A fitted model's guesses (not simulated directly).

Calculations on Pm-3m SmRh(110) on R-3m LaIrO2(11-20) with ML-r2SCAN+rVV10 with HSE06 band edges (remark: this method failed a lab check; 4f levels left out) yield a φ<sub>Bn</sub> of 0.7 eV.
Calculations on a film of hexagonal V<sub>2</sub>AlC(0001) on 4H-CdBr<sub>2</sub>(0001) [4H polytype] with ML-r2SCAN+rVV10 with HSE06 band edges (remark: this method failed a lab check) yield a φ<sub>Bn</sub> of 0.4 eV.
Calculations on I41/amd Mo2N(101) on R-3m YOF(0001) with ML-r2SCAN+rVV10 with HSE06 band edges (remark: this method failed a lab check) yield a φ<sub>Bn</sub> of 2.0 eV.
Calculations on a film of hexagonal NbB<sub>2</sub>(10-11) on rhombohedral Sb<sub>2</sub>TeSe<sub>2</sub>(0001) with ML-r2SCAN+rVV10 with HSE06 band edges (remark: this method failed a lab check) yield a φ<sub>Bn</sub> of -0.3 eV.
Calculations on a film of fcc Cu(111) on h-YInO<sub>3</sub>(11-20) with ML-r2SCAN+rVV10 with HSE06 band edges (remark: this method failed a lab check) yield a φ<sub>Bn</sub> of 0.6 eV.
With ML-r2SCAN+rVV10 with HSE06 band edges, we obtain for a film of γ′-Cu<sub>3</sub>Al(001) on rhombohedral GaF<sub>3</sub>(01-12) (remark: this method failed a lab check) a φ<sub>Bn</sub> of 1.0 eV.
Calculations on a film of hcp Er(10-11) on tetragonal FeGa<sub>3</sub>(111) with ML-r2SCAN+rVV10 with HSE06 band edges (remark: this method failed a lab check; 4f levels left out) yield a φ<sub>Bn</sub> of 0.4 eV.
With ML-r2SCAN+rVV10 with HSE06 band edges, we obtain for a film of cubic TbHg(110) on rhombohedral Sb<sub>2</sub>Te<sub>3</sub>(0001) (remark: this method failed a lab check; 4f levels left out) a φ<sub>Bn</sub> of -0.2 eV.
With ML-r2SCAN+rVV10 with HSE06 band edges, we obtain for a film of rhombohedral Ni<sub>3</sub>Se<sub>2</sub>(11-20) on β-SiB<sub>3</sub>(010) (remark: this method failed a lab check) a φ<sub>Bn</sub> of 0.9 eV.
Calculations on a film of cubic NbN(100) on monazite NdPO<sub>4</sub>(010) with ML-r2SCAN+rVV10 with HSE06 band edges (remark: this method failed a lab check; 4f levels left out) yield a φ<sub>Bn</sub> of 2.4 eV.
With ML-r2SCAN+rVV10 with HSE06 band edges, we obtain for a film of CsCl-type NdHg(100) on cubic BaO(100) (remark: this method failed a lab check; 4f levels left out) a φ<sub>Bn</sub> of 0.0 eV.
Calculations on a film of fcc Au(111) on hexagonal AlN(11-20) with ML-r2SCAN+rVV10 with HSE06 band edges (remark: this method failed a lab check) yield a φ<sub>Bn</sub> of 3.1 eV.